Output of a DFT surrogate (not simulated directly):

[ML-r²SCAN] Cs3NiH5 (cesium nickel hydride) [Cmcm]: electronic dielectric constant = 3.67
[ML-HSE06] Ca2ZrRuO6 [P21/c]: electronic dielectric constant = 5.12